Estimates, from a fitted model

# ML-estimated enthalpy of formation [eV/atom]; ML-estimated Debye characteristic temperature [K]
Li2Hf: 0.05 246
Ni0.21Zn0.79O: -1.66 489
Mo2SnLa2O9: -2.70 411
Cr1.21S1.7Se0.3: -0.85 368
InNa3: -0.09 181
FeWS4: -0.58 261
SrBH5: -0.45 385
Os3Hf: -0.28 345
NaInRh4O8 (F-43m): -1.24 372
CuZn2: -0.11 366
SbCa: -1.03 248
Bi3Ag9Hf2Se12S: -0.46 157
LuSi3: -0.38 405
BaLi1.1Cd11.9: -0.17 204
CeSe0.1S1.86: -2.16 301
ScIO: -2.81 247
NaAs9Pt24: -0.28 207
Ca2P2Te3O16: -2.09 399
CsAuI4 (P21/c): -0.66 94.3
WCa4O7: -3.09 463
Se0.9Ti2.1O6: -2.52 464
Fe2SO2: -1.23 384
PtHf2: -0.89 229
Ni3Li6SiO8: -2.09 619